Properties predicted by machine learning for possibly hypothetical materials (not calculations)

ML-r2SCAN meta-GGA run on Sc₅HfCu₆ (Immm) finished: plasma frequency ωp = 4.13 eV
ML-r2SCAN meta-GGA run on K₂NaMgBr₅ (Cmc2₁) finished: lattice contribution to the thermal conductivity at 300 K (directional average, single isotope per element, r2SCAN + BTE) = 0.48 W/(m K)
ML-r2SCAN meta-GGA run on Ca₂Zn₄Ga₃Ge (P4̄m2) finished: predicted bandgap energy = 0.00 eV
ML-r2SCAN meta-GGA run on Ba₂ZnIrO₆ (R3̄m) finished: bulk modulus B0 = 115 GPa
ML-r2SCAN meta-GGA run on TaCuSi (Pnma), (100) surface plane finished: work function = 4.43 eV
ML-HSE06 with spin–orbit coupling run on interface of Cd₀.₅Hg₀.₅Se with Cd₀.₁₈₇₅Mg₀.₈₁₂₅Se₀.₇₅Te₀.₂₅, (001) orientation, at the in-plane lattice constant of GaSb (remark: this method failed a lab check) finished: valence band offset of Hg₀.₅Cd₀.₅Se with respect to Cd₀.₁₈₇₅Mg₀.₈₁₂₅Se₀.₇₅Te₀.₂₅ = 0.41 eV
ML-HSE06 with spin–orbit coupling run on interface of Ga₀.₁₈₇₅In₀.₈₁₂₅P with GaP₀.₄₃₇₅As₀.₅₆₂₅, (110) orientation, at the in-plane lattice constant of GaAs (remark: this method failed a lab check) finished: conduction band offset of GaAs₀.₅₆₂₅P₀.₄₃₇₅ with respect to In₀.₈₁₂₅Ga₀.₁₈₇₅P = 0.18 eV
ML-r2SCAN meta-GGA run on Rb4WS5 (P21) finished: electron band mass = 2.76 m_e
ML-r2SCAN+rVV10 run on Fm3̄m BaF₂ (110)/R3̄m CdCN₂ (011̄2) interface (remark: this method failed a lab check) finished: interfacial work of separation = 0.54 J/m2
ML-r2SCAN meta-GGA run on Ca2Ag2Al (C2/c) finished: modulus of elasticity in shear = 19.9 GPa
ML-r2SCAN meta-GGA run on amorphous Cu68Ni11Nb14Zr7 (remark: a learned potential made the glass) finished: mass density = 8.67 g cm⁻³
ML-r2SCAN+rVV10 run on Al₀.₄₅Sb₀.₃₅Se₀.₁₃As₀.₀₇ glass (remark: a learned potential made the glass) finished: E = 54 GPa
ML-r2SCAN meta-GGA run on MgAlInAs₆ (P4̄m2) (remark: without LO-TO splitting) finished: highest phonon wavenumber at q = 0 (without LO–TO splitting) = 344 cm-1
ML-r2SCAN+rVV10 run on In (101)/O-ended PdCoO₂ (0001) interface (remark: this method failed a lab check) finished: interfacial work of separation = 2.55 J/m2
an ML model of a dielectric-dependent hybrid with spin–orbit coupling run on interface of KTaO₃ with Bi₀.₅Y₀.₅ScO₃, (001) orientation, at the in-plane lattice constant of NdGaO₃ (remark: this method failed a lab check) finished: conduction band offset of Y₀.₅Bi₀.₅ScO₃ with respect to KTaO₃ = 1.52 eV
ML-HSE06 hybrid DFT run on C₅H₆N₂O₄ (P2₁) finished: optical permittivity ε_opt = 2.67